{"compound": "Hg3Li6S8Se4Sn3", "space_group": "No. 8", "system": "v_Sn center, at the allowed chemical potentials that minimize its formation energy", "method": "ML-r²SCAN with HSE06 band edges", "remark": "further charges may be stable", "formation energy in the +2 charge state with the Fermi level at the valence band maximum [eV]": 0.21}
{"compound": "AgBr6Cd2Na", "space_group": "No. 15", "method": "ML-r²SCAN+rVV10", "predicted direct band gap [eV]": 2.37}
{"compound": "Ag2AlLi5", "space_group": "No. 139", "method": "ML-r2SCAN", "bulk modulus under hydrostatic loading [GPa]": 38}
{"compound": "Ga3Sc5Zn", "space_group": "No. 193", "method": "ML-r2SCAN", "12 component of the elastic stiffness tensor in Voigt notation [GPa]": 50}
{"compound": "YCu2", "space_group": "Imma", "system": "(101) surface", "method": "ML-r2SCAN", "mean in-plane tensile surface stress [N/m]": 0.93}
{"compound": "GaInLi2Se2Te2", "space_group": "No. 5", "method": "ML-r²SCAN+rVV10", "net magnetization [μB/atom]": 0.000}
{"compound": "Ag3P6Sn5", "space_group": "No. 217", "method": "ML-r2SCAN", "44 component of the elastic stiffness tensor in Voigt notation [GPa]": 28.8}
{"compound": "GaIrMnPd", "space_group": "No. 216", "method": "ML-r2SCAN", "Poisson's ratio ν": 0.374}